Estimates, from a fitted model

Columns: ML-estimated enthalpy of formation from the elements [eV per atom]; ML-estimated volume per atom [Å³/atom]
Br$_{10}$CaH$_{4}$U$_{2}$ (Fddd) is -1.4, 26.4
Cu$_{2}$O$_{6}$Th is -1.7, 12.24
U2GeH4O10 is -2.2, 12.77
O$_{6}$Si$_{2}$U is -3.3, 13.03
LiPu is -0.05, 24.5
Y$_{2.98}$Th$_{0.02}$Fe$_{5}$O$_{12}$ (Ia$\bar{3}$d) is -2.6, 11.86
PoBr$_{2}$ (polonium(II) bromide) is -0.45, 34.0
Ag$_{3}$U is 0.03, 20.0